Machine-learning estimates (not calculations).

Crystal & Symmetry & Functional & Predicted band gap E_g [eV] \\
\hline
Na2CF6 & P-3, No. 147 & ML-HSE06 & 9.59 \\
BaV(BO3)2 & R-3, No. 148 & ML-HSE06 & 2.69 \\
SrZn3O4 & P21 & ML-HSE06 & 3.04 \\
LiZnAs & P4/nmm, No. 129 & ML-HSE06 & 1.32 \\
InAl2BS6 & P31, No. 144 & ML-HSE06 & 3.14 \\
Rb2BaNpS4 & P2/m, No. 10 & ML-HSE06 & 2.29 \\
BaB4S7 & P-1 & ML-HSE06 & 3.42 \\
Ce2Pd2S5 & P42/m, No. 84 & ML-HSE06 & 1.14 \\
NbPtZn & F-43m & ML-HSE06 & 0.00 \\
FrCsCa2Br6 & P-1 & ML-HSE06 & 5.60 \\
Rb4KTl3Br8 & R-3m, No. 166 & ML-HSE06 & 4.43 \\
HfTa6C3Se6 & C2/m & ML-HSE06 & 0.00 \\